Surrogate-model predictions for real and hypothetical materials (not simulated directly)

When CaPd2SiP (I4mm) is calculated with ML-DFT (r2SCAN), the reflectance (650 nm) is 50.7 %.